Predictions of a model fitted to DFT for known or invented materials

When a-Sb26W9Se65 is calculated with ML-r2SCAN with HSE06's shift (remark: a learned potential made the glass; this method failed a lab check), the predicted Tauc band gap is 1.31 eV.
When a neutral v_{Al} center in V2W2AlNb3 intermetallic (P63/mmc) (Al-rich) is calculated with ML-r2SCAN, the E_form is 3.64 eV.
We ran ML-r2SCAN+rVV10 on the CrAgGa2S6 homobilayer (remark: this method failed a lab check) and found that its separation work is 0.331 J/m^2.
When Ta on S's site in MgAl2S4 (Pnma) (in the growth that favours it most) is calculated with ML-r2SCAN with HSE06 band edges (remark: further charges may be stable), the formation energy for E_F in the middle of the band gap is 3.66 eV.
We ran ML-HSE06 on a (103)-oriented surface of ZrP2S8 (P-4n2) (from the bulk band edges) and found that its valence band maximum below the vacuum level is 6.58 eV.
When a MgPb gate on a-HfO2, with 7 interfacial O atoms per nm² is calculated with ML-r2SCAN (remark: a learned potential made the glass), the W_sep (unrelaxed) is 3.63 J/m^2.
When a (40-1)-oriented surface of La4Cu10In21 intermetallic (C2/m) is calculated with ML-r2SCAN, the γ_surf is 0.81 J/m^2.
When V_{Ag} migration in ScAg2 intermetallic (Imma) (path: the easiest) is calculated with ML-r2SCAN on a learned potential's paths, the migration barrier E_m is 0.43 eV.
We ran ML-r2SCAN on a (10-14)-oriented surface of Ac2CaGeO6 (R-3) and found that its valence band maximum below the vacuum level is 5.66 eV.
We ran ML-r2SCAN on hexagonal neodymium orthophosphate (remark: without LO-TO splitting) and found that its top zone-centre optical mode is 1132 cm^-1.
When the Li3PO4(110)–Pt(001) interface is calculated with ML-r2SCAN+rVV10 (remark: this method failed a lab check), the work of interfacial separation per unit area is 0.68 J/m^2.
We ran an ML model of a dielectric-dependent hybrid+SOC on the PbHfO3/Ba0.5Pb0.5Sn0.25Ti0.75O3 heterojunction, coherently strained to (001)-oriented CaSnO3 (remark: this method failed a lab check) and found that its ΔE_c (Ba0.5Pb0.5Sn0.25Ti0.75O3 relative to PbHfO3) is -0.56 eV.
When the a-B0.6Zr0.4O1.24N0.31/GaN interface is calculated with ML-r2SCAN with hybrid band edges (remark: a learned potential made the glass; this method failed a lab check), the CBO (B0.6Zr0.4O1.24N0.31 relative to GaN) is 2.17 eV.
When Ca3Ti2Be3Bi2O13 (P-1) (at 300 K) is calculated with ML-r2SCAN, the isotopically pure lattice thermal conductivity is 2.57 W m-1 K-1.
When the InAs0.4375P0.5625/InP heterojunction, coherently strained to (001)-oriented In0.625Al0.375As is calculated with ML-HSE06+SOC (remark: this method failed a lab check), the ΔE_v (InAs0.4375P0.5625 relative to InP) is 0.22 eV.
We ran an ML model of a dielectric-dependent hybrid+SOC on the BaZr0.5Ti0.5O3/PbZr0.5Sn0.5O3 heterojunction, coherently strained to (001)-oriented SrHfO3 (remark: this method failed a lab check) and found that its ΔE_c (PbZr0.5Sn0.5O3 relative to BaZr0.5Ti0.5O3) is 0.03 eV.
We ran ML-r2SCAN+rVV10 with HSE06 band edges on monolayer α-In2Se3 (tetrahedral In down) on TiN(100) (remark: this method failed a lab check) and found that its E_c − E_F at the interface is -0.11 eV.
When amorphous Zr70Al30 oxynitride with 44% N is calculated with ML-r2SCAN (remark: a learned potential made the glass), the static dielectric constant is 23.3.
When amorphous 92Bi2O3–8Al2O3 (mol%) is calculated with ML-r2SCAN+rVV10 (remark: a learned potential made the glass), the gravimetric density is 8.10 g/cc.
When a Tl3Co gate on a-SiO2 is calculated with ML-r2SCAN (remark: a learned potential made the glass; this method failed a lab check), the effective metal work function is 3.73 eV.
We ran ML-r2SCAN+rVV10 on BeF2(10-10) with a BaO(100) overlayer (remark: this method failed a lab check) and found that its interface separation energy is 1.26 J/m^2.
When a Ga_{Zr} center in zirconium platinum antimonide (Zr3Pt3Sb4) (I-43d) is calculated with an ML model of the study of a defect (r2SCAN, against HSE06's band edges) (remark: further charges may be stable), the formation energy of the defect with the Fermi level at mid-gap, under growth conditions that favour it is 1.55 eV.
We ran ML-r2SCAN+rVV10 on amorphous 86ZrO2–14GeO2 (mol%) (remark: a learned potential made the glass) and found that its elastic modulus (E) is 131 GPa.
When a (110)-oriented surface of tungsten vanadium boride (W2VB2) (P4/mbm) is calculated with ML-r2SCAN, the γ_surf is 3.65 J/m^2.
We ran ML-r2SCAN on cerium magnesium scandium arsenide (CeMgScAs3) (Imm2) and found that its predicted bandgap is 0.37 eV.
When ScAu2In (Fm-3m) is calculated with ML-r2SCAN, the intrinsic resistivity at 300 K is 22.7 μΩ cm.
We ran ML-HSE06 on a (100)-oriented surface of RaThSi2O7 (P21/c) (from the bulk band edges) and found that its valence band maximum below the vacuum level is 6.97 eV.
When a-C87P4N9 (3.162 g/cm3) is calculated with ML-r2SCAN+rVV10 (remark: a learned potential made the glass), the elastic modulus (E) is 665 GPa.
We ran ML-r2SCAN on yttrium iridium oxide (YIr3O6) (P63/mcm) and found that its bulk modulus K is 180 GPa.
We ran ML-r2SCAN with HSE06 band edges on ZnO(000-1) with a Ni3B overlayer (remark: this method failed a lab check) and found that its E_c − E_F at the interface is -0.16 eV.
When V_{Co} migration in AlInCo2Tc2 intermetallic (P2/m) (path: the easiest) is calculated with ML-r2SCAN on a learned potential's paths, the migration barrier E_m is 1.54 eV.
We ran ML-r2SCAN on Tl2Mg3Te4 (Ibam) and found that its electronic part of the relative permittivity at the r²SCAN level is 7.24.